Estimates for ideal, clean interfaces

When Fm-3m Co(111) on I4/mcm Ta2Ni(211) is calculated with surrogate r²SCAN+rVV10, the work of separation is 4.85 J/m².
We ran surrogate r²SCAN+rVV10 on a Cs2O(0001)/K2Se(111) junction and found that its work of separation is 0.15 J/m².
When a MoC(11-20)/Pd2Ge(11-21) junction is calculated with surrogate r²SCAN+rVV10, the work of separation is 3.25 J/m².
When a Na(110)/Ag2BaSnS4(010) junction is calculated with surrogate r²SCAN+rVV10 (remark: this method failed a lab check: work of separation), the work of separation is 1.09 J/m².
When rock salt-type HfN(001) with a Re(0001) overlayer is calculated with surrogate r²SCAN+rVV10 (remark: this method has passed no lab check, and failed one on pairs that react), the work of separation is 3.49 J/m².
When Fm-3m AcH2(110) on I4/m Ba2CaWO6(112) is calculated with surrogate r²SCAN+rVV10 (remark: this method failed a lab check: work of separation), the work of separation is 1.2 J/m².
We ran surrogate r²SCAN+rVV10 on P63/mmc Ti2GaN(0001) on Fm-3m RbCl(110) (remark: this method failed a lab check: work of separation) and found that its work of separation is 0.45 J/m².
We ran surrogate r²SCAN+rVV10 on Pm-3m ScPt(111) on Pnnm CrB4(001) and found that its work of separation is 3.19 J/m².